Estimates for ideal, clean interfaces

Sr$_{2}$TiO$_{4}$ (001) with an Al (110) overlayer; ML-estimated r2SCAN+rVV10 (remark: this method failed a lab check: work of separation); work of separation: 1.11 J/m²
β-W (100) with a TaO$_{2}$ (110) overlayer; ML-estimated r2SCAN+rVV10; work of separation: 2.69 J/m²
ZnGa$_{2}$Te$_{4}$ (100) with a hexagonal NbN (10$\bar{1}$0) overlayer; ML-estimated r2SCAN+rVV10 (remark: this method failed a lab check: work of separation); work of separation: 0.34 J/m²
ScAlN$_{2}$ (100) [wurtzite (11-20)] with a LaCuO$_{2}$ (01$\bar{1}$2) overlayer; ML-estimated r2SCAN+rVV10; work of separation: 1.4 J/m²